Surrogate-model predictions (not first-principles results):

When Mn16O48W7Zr [C2] is calculated with ML-r2SCAN+U, the shear modulus of elasticity is 66 GPa.

When GaLiSe2 [P3m1] is calculated with ML-r2SCAN, the shear modulus of elasticity is 15 GPa.

We ran ML-r2SCAN on AcMgGa2 [Pnma] and found that its shear modulus of elasticity is 38 GPa.

When Co5Ir2NiTa2 [C2/m] is calculated with ML-r2SCAN, the shear modulus of elasticity is 104 GPa.

We ran ML-PBEsol on Zr3Al3N [Fd-3m] and found that its shear modulus of elasticity is 92 GPa.

We ran ML-r2SCAN on Y2LaGeSi [Imm2] and found that its shear modulus of elasticity is 41 GPa.

When As4MoTi3 [P4/mmm] is calculated with ML-r2SCAN, the shear modulus of elasticity is 73 GPa.

When Ca15GeS10Se6 [Im-3m] is calculated with ML-r2SCAN+rVV10, the shear modulus of elasticity is 42 GPa.